Formula, Space group, Method, Energy of formation [eV/atom]
K1 Mn2 Mo6 O9, "P6̄c2, no. 188", ML-r2SCAN, -1.67